Predictions of a model fitted to DFT for real and hypothetical materials (not first-principles results).

Q: What does ML-r²SCAN+rVV10 give for C6H6N2S [P21/c]?
A: The electron effective mass m* is 4 m_0.

Task: estimate the ML-r²SCAN+rVV10 result for the neutral point defect V_O in C13Co6O12S2 [Cc] (O-rich conditions).
Answer: ΔE_f 5.0 eV